ML estimates:

ML-r²SCAN gives Na2U2O7 in C2/m an E-modulus of 88 GPa.
ML-PBEsol gives cubic OsIr3Dy3Tb in Pm-3m, no. 221 an E-modulus of 141 GPa.
ML-r²SCAN gives orthorhombic YLaGe2O7 in Imma, no. 74 an E-modulus of 267 GPa.
ML-r²SCAN gives Rb2Zr(BrO3)6 in R-3 an E-modulus of 33.7 GPa.
ML-r2SCAN+U gives CuNi3O4 in Pnnm an E-modulus of 233 GPa.
ML-r²SCAN predicts that Y3Cu4Al2 in C2/m has an E-modulus of 91 GPa.
ML-r²SCAN gives orthorhombic W2Ni2Co3Fe3Ta8 in Imm2, no. 44 an E-modulus of 259 GPa.
ML-r2SCAN+rVV10 predicts that Ba2Zn2Be2Mn2N2Te5 in I-4m2 has an E-modulus of 76 GPa.